At the ML-r2SCAN meta-GGA level, a crystalline Ru$_3$Al/a-ZrO$_2$ gate stack, with 7 interfacial O atoms per nm² (remark: a learned potential made the glass) shows an unrelaxed work of separation of 2.53 J/m^2. At the ML-r2SCAN meta-GGA level, a crystalline WZrN$_2$/a-HfO$_2$ gate stack, with 7 interfacial O atoms per nm² (remark: a learned potential made the glass) shows an unrelaxed work of separation of 4.11 J/m^2. According to ML-r2SCAN meta-GGA, a Mo$_3$Zr/a-Al$_2$O$_3$ gate stack (remark: a learned potential made the glass) has an unrelaxed work of separation of 2.72 J/m^2. At the ML-r2SCAN meta-GGA level, an Al$_3$Tc/a-Al$_2$O$_3$ gate stack (remark: a learned potential made the glass) shows an unrelaxed work of separation of 1.56 J/m^2.